Formula & Theory & Estimated first layer's gap [eV] \\
\hline
interface of Ge$_{0.5}$Si$_{0.5}$ with AlP$_{0.5625}$As$_{0.4375}$ on a (110) GaAs substrate & ML-HSE06 + SOC & 0.93 \\
CdS0.25Se0.0625Te0.6875/Zn0.125Mg0.875S0.0625Te0.9375 on CdTe(001) & ML-HSE06 + SOC & 1.04 \\
MgS0.9375Se0.0625/In0.75Ga0.25As on In0.9375Ga0.0625P(001) & ML-HSE06 + SOC & 4.07 \\
interface of GaSb$_{0.0625}$As$_{0.9375}$ with GaP$_{0.0625}$As$_{0.9375}$ on a (001) Al$_{0.1875}$Ga$_{0.8125}$P substrate & ML-HSE06 + SOC & 1.20 \\
In0.1875Al0.8125N/In0.0625Al0.0625Ga0.875N on GaN(0001) & ML-HSE06 + SOC & 3.78 \\
interface of Ge$_{0.90625}$Si$_{0.09375}$ with Ge$_{0.3125}$Si$_{0.6875}$ on a (001) Si substrate & ML-HSE06 + SOC & 0.512 \\
interface of Ga$_{0.5625}$In$_{0.4375}$Sb with Al$_{0.25}$In$_{0.75}$Sb on a (001) GaSb substrate & ML-HSE06 + SOC & 0.328 \\
interface of AlP$_{0.5625}$As$_{0.4375}$ with Si$_{0.0625}$Ge$_{0.84375}$Sn$_{0.09375}$ on a (001) Ge substrate & ML-HSE06 + SOC & 1.76 \\
interface of Ge$_{0.03125}$Si$_{0.96875}$ with Si$_{0.71875}$Ge$_{0.15625}$Sn$_{0.125}$ on a (001) Ge substrate & ML-HSE06 + SOC & 0.475 \\
AlAs0.5625P0.4375/Zn0.8125Cd0.1875S0.3125Se0.6875 on AlAs0.875Sb0.125(001) & ML-HSE06 + SOC & 1.81 \\
interface of Si$_{0.40625}$Ge$_{0.5625}$Sn$_{0.03125}$ with In$_{0.125}$Al$_{0.375}$Ga$_{0.5}$As on a (001) AlAs$_{0.8125}$Sb$_{0.1875}$ substrate & ML-HSE06 + SOC & 0.64 \\
interface of Ga$_{0.625}$Al$_{0.375}$Sb with InP$_{0.3125}$As$_{0.6875}$ on a (001) InP substrate & ML-HSE06 + SOC & 0.88 \\
In0.3125Ga0.6875As/GaAs0.75Sb0.25 on In0.5Ga0.5P(001) & ML-HSE06 + SOC & 0.86 \\
interface of Hg$_{0.0625}$Zn$_{0.1875}$Mg$_{0.75}$S$_{0.625}$Te$_{0.375}$ with GaSb$_{0.5}$As$_{0.5}$ on a (110) Zn$_{0.9375}$Mg$_{0.0625}$Te substrate & ML-HSE06 + SOC & 1.95 \\
interface of Ga$_{0.875}$In$_{0.125}$As with Mg$_{0.1875}$Zn$_{0.8125}$Se on a (001) GaAs substrate & ML-HSE06 + SOC & 1.10 \\
AlAs0.5Sb0.5/AlAs0.9375P0.0625 on InP(001) & ML-HSE06 + SOC & 1.55 \\